SrZr0.75Ti0.25O3/PbHfO3 on LaScO3(001) | an ML model of a dielectric-dependent hybrid + SOC (remark: this method failed a lab check) | E_c(PbHfO3) - E_c(SrZr0.75Ti0.25O3): -0.29 eV